Surrogate-model predictions

Within ML-HSE06, the As_O-Mo_Zr complex in baddeleyite (ZrO2) is found to have an energy lowering upon pairing, As_O(+1) + Mo_Zr(+2) → As_O–Mo_Zr(+3) of 0.3 eV.
Within surrogate HSE06, the Ni_i-Ni_i pair in diamond cubic Si (space group Fd-3m) is found to have a binding energy (positive if they attract) (Fermi level at the conduction band's bottom) of 0.12 eV.
Within ML-estimated HSE06, Ba on the Hf site next to Sc replacing a Hf atom in Hf0.5Zr0.5O2 in hafnia's polar orthorhombic form, with Hf and Zr in alternate (001) planes is found to have a defect-pair binding energy for Ba_Hf(-2) + Sc_Hf(-1) → Ba_Hf–Sc_Hf(-3) of -0.19 eV.
Within ML-estimated HSE06, the Be_i-F_i complex in bixbyite In2O3 (space group Ia-3) is found to have a fixed-charge binding energy for Be_i(+2) + F_i(-1) → Be_i–F_i(+1) of 1.24 eV.
The nearest-neighbour configuration of one Si atom in place of a host Al atom and Li occupying one Al site in α-Al2O3 was studied in ML-HSE06, where its association energy for Li_Al(-2) + Si_Al(+1) → Li_Al–Si_Al(-1) equals 1.14 eV.
Within surrogate HSE06, the first-neighbour pair formed by the Ni interstitial and the La-on-Ga substitution in zinc-blende GaSb (space group F-43m) is found to have a binding energy with pair and constituents neutral of 0.11 eV.
The first-neighbour pair formed by Ga at a site normally held by O and one Mn atom in an interstitial position in anatase TiO2 was studied in estimated HSE06, where its binding energy in the neutral charge state equals 1.23 eV.
Aluminum on the gallium site next to interstitial carbon in wurtzite GaN was studied in ML-predicted HSE06, where its fixed-charge binding energy for Al_Ga(0) + C_i(0) → Al_Ga–C_i(0) equals 0.22 eV.
Zn on Mo's site next to a vacancy of S in 2H-MoS2 (space group P63/mmc) was studied in surrogate HSE06, where its binding energy (positive if they attract) (Zn_Mo(0) + v_S(0) → Zn_Mo–v_S(0)) equals 1.44 eV.
A nearest-neighbor pair of an extra, interstitial lithium atom and germanium substituting for gallium in zinc-blende GaAs was studied in surrogate HSE06, where its binding energy for E_F pinned at the valence band's top equals -0.36 eV.
Within ML-HSE06, a nearest-neighbor pair of Ta on the W site and a Si atom occupying a W site in bulk 2H-WS2 is found to have a stabilization energy of the pair in Si_W(-1) + Ta_W(-1) → Si_W–Ta_W(-2) of -0.47 eV.
Within surrogate HSE06, the Ga_Al-Sr_Al complex in zinc-blende AlAs (space group F-43m) is found to have an equilibrium binding energy at the conduction band's bottom of 0.05 eV.
An extra N atom between lattice sites immediately neighbouring the La_Mg substitutional defect in rock-salt MgO was studied in ML-HSE06, where its binding energy when E_F lies at the conduction band's bottom equals 0.79 eV.
A single P atom replacing Y in the first coordination shell of interstitial H in cubic Y2O3 was studied in surrogate HSE06, where its binding energy associated with P_Y(-2) + H_i(-1) → P_Y–H_i(-3) equals 0.69 eV.
Within ML-estimated HSE06, Ba at a site normally held by Hf and substitutional K on the Hf site side by side in ferroelectric orthorhombic HfO2 is found to have a stabilization energy of the pair in Ba_Hf(0) + K_Hf(-1) → Ba_Hf–K_Hf(-1) of 1.5 eV.
Be on Si's site next to interstitial N in 4H-SiC was studied in ML-HSE06, where its binding energy, neutral complex from neutral partners equals 3.46 eV.
The Ti-on-B substitution next to P substituting for B in zinc-blende BAs was studied in ML-predicted HSE06, where its binding energy of the pair in charge state 0 equals 0.36 eV.
Zn on Ga's site next to interstitial F in β-Ga2O3 was studied in ML-estimated HSE06, where its binding energy (positive if they attract) (Zn_Ga(+1) + F_i(0) → Zn_Ga–F_i(+1)) equals 0.51 eV.
Within ML-estimated HSE06, Ca in place of one Si atom paired with a Li atom at an interstitial site in α-quartz SiO2 (space group P3221) is found to have a defect-pair binding energy for Ca_Si(+1) + Li_i(+1) → Ca_Si–Li_i(+2) of 0.2 eV.
Within ML-estimated HSE06, an extra, interstitial K atom beside a Te atom occupying a N site in β-Si3N4 (space group P63/m) is found to have a fixed-charge binding energy (q = -2) of 0.43 eV.
Within estimated HSE06, the Cl_O substitutional defect immediately neighbouring the Ni_i defect in rutile GeO2 is found to have a binding energy (positive if they attract) (Fermi level at mid-gap) of -0.4 eV.
Within ML-estimated HSE06, the B_Si-P_Si pair in SiGe, ordered as zinc blende (the real alloy is random) is found to have a binding energy at E_F = the conduction band's bottom of 0.28 eV.
A complex of Fe substituting for Al and Ge at an Al site in wurtzite AlN was studied in ML-predicted HSE06, where its pair binding energy (Fe_Al(-1) + Ge_Al(+1) → Fe_Al–Ge_Al(0)) equals 0.62 eV.
The Hf_Zn-F_i pair in cubic ZnS was studied in ML-estimated HSE06, where its energy lowering upon pairing, Hf_Zn(+2) + F_i(-1) → Hf_Zn–F_i(+1) equals 1.23 eV.
The nearest-neighbour pair of the Cr interstitial and Fe on the Be sublattice in wurtzite BeO was studied in ML-HSE06, where its Fermi-level-dependent binding energy at the conduction band's bottom equals -0.15 eV.
Within ML-estimated HSE06, arsenic in place of one gallium atom paired with a Zr_In substitution in CuAu-I ordered InGaAs2 (space group P-4m2) (an ordered alloy) is found to have a binding energy for E_F pinned at mid-gap of -0.12 eV.
The Ga_Hf-Ti_Hf complex in HfSiO4 (space group I41/amd) was studied in surrogate HSE06, where its binding energy with the Fermi level at the valence band's top equals 0.03 eV.
Within ML-HSE06, a nearest-neighbor pair of a C atom at an interstitial site and Ga substituting for Ge in germanium is found to have a binding energy, neutral complex from neutral partners of 0.88 eV.
Within surrogate HSE06, an interstitial N atom with the Si_Sr substitutional defect as its nearest neighbour in tetragonal SrTiO3 is found to have a binding energy of the 0 complex of 1.06 eV.
The 1NN complex of one S atom in place of a host O atom with the V_O defect in bixbyite Sc2O3 was studied in ML-predicted HSE06, where its binding energy (positive if they attract) (S_O(+4) + v_O(+2) → S_O–v_O(+6)) equals -1.52 eV.
The Re_Si-H_i complex in orthorhombic Si2N2O was studied in ML-predicted HSE06, where its binding energy for all-neutral constituents equals 2.1 eV.
Within ML-predicted HSE06, S on O's site next to Sr on La's site in hexagonal La2O3 (space group P-3m1) is found to have a defect-pair binding energy for S_O(0) + Sr_La(-1) → S_O–Sr_La(-1) of 0.2 eV.